Surrogate-model predictions

body-centered cubic W(110)/LuIr2(100) was studied in ML-r²SCAN+rVV10, where its interfacial work of separation equals 4.93 J/m^2.
Within ML-r²SCAN+rVV10, Pm-3n Nb3Pt(100) on Fm-3m Cu(110) is found to have an interfacial work of separation of 3.81 J/m^2.
NdB3O6(10-1)/LaSF(101) was studied in ML-r²SCAN+rVV10, where its interfacial work of separation equals 0.65 J/m^2.
Within ML-r²SCAN+rVV10, Pm-3m Ni3Si(111) on R3m MoS2(0001) (remark: this method failed a lab check: work of separation) is found to have an interfacial work of separation of 1.09 J/m^2.
Bi(0001) on CdF2(110) (fluorite structure) was studied in ML-r²SCAN+rVV10 (remark: this method failed a lab check: a work of adhesion's change between two substrates), where its interfacial work of separation equals 0.48 J/m^2.
the interface between Bi(0001) and tetragonal zirconia-type ZrO2(001) was studied in ML-r²SCAN+rVV10 (remark: this method failed a lab check: a work of adhesion's change between two substrates), where its interfacial work of separation equals 0.34 J/m^2.
Within ML-r²SCAN+rVV10, P-3m1 Ta2C(01-11) on P63/mmc Ta2GaC(0001) is found to have an interfacial work of separation of 5.25 J/m^2.
hexagonal NbN(10-10)/CaPtO3(110) was studied in ML-r²SCAN+rVV10 (remark: this method failed a lab check: work of separation), where its interfacial work of separation equals 2.53 J/m^2.
Within ML-r²SCAN+rVV10, SrTl(110)/Sr3As4(010) (remark: this method failed a lab check: work of separation) is found to have an interfacial work of separation of 0.99 J/m^2.
Within ML-r²SCAN+rVV10, I4/mcm Cr5B3(101) on F-43m GaP(100) (remark: this method failed a lab check: work of separation) is found to have an interfacial work of separation of 3.72 J/m^2.
body-centered cubic W(111)/CdCl2(0001) was studied in ML-r²SCAN+rVV10 (remark: this method failed a lab check: work of separation), where its interfacial work of separation equals 0.49 J/m^2.
Within ML-r²SCAN+rVV10, NbGe2(0001)/ZrS(001) is found to have an interfacial work of separation of 1.41 J/m^2.
Im-3m Ta(100) on Pm-3m AuZn(110) was studied in ML-r²SCAN+rVV10, where its interfacial work of separation equals 3.54 J/m^2.
Within ML-r²SCAN+rVV10, Pd4S(100)/CaTiO3(010) (remark: this method failed a lab check: work of separation) is found to have an interfacial work of separation of 1.45 J/m^2.
Within ML-r²SCAN+rVV10, Cmcm HfTe5(010) on Pnma ZrPtGe(001) is found to have an interfacial work of separation of 1.03 J/m^2.
Cu(100)/BeTe(111)B was studied in ML-r²SCAN+rVV10 (remark: this method failed a lab check: work of separation), where its interfacial work of separation equals 1.39 J/m^2.
Cmcm Hf3AlN(001) on Fd-3m C(111) was studied in ML-r²SCAN+rVV10 (remark: this method failed a lab check: work of separation), where its interfacial work of separation equals 5.46 J/m^2.
CrSi2(10-10)/MnO2(110) was studied in ML-r²SCAN+rVV10, where its interfacial work of separation equals 2.87 J/m^2.
Ga4GeO8(001)/Ag2BaS2(0001) was studied in ML-r²SCAN+rVV10, where its interfacial work of separation equals 0.58 J/m^2.
Within ML-r²SCAN+rVV10, cubic TaN(100)/Nb(110) is found to have an interfacial work of separation of 3.43 J/m^2.
Within ML-r²SCAN+rVV10, Ta2B(211)/ScAl3(110) is found to have an interfacial work of separation of 3.38 J/m^2.
LaGaO3(110)/hexagonal MoS2(0001) was studied in ML-r²SCAN+rVV10, where its interfacial work of separation equals 0.37 J/m^2.
Within ML-r²SCAN+rVV10, NaMgF3(001)/AlAs(100) is found to have an interfacial work of separation of 0.75 J/m^2.
P21/c Pd7Se2(001) on Pm-3n W(100) was studied in ML-r²SCAN+rVV10, where its interfacial work of separation equals 4.38 J/m^2.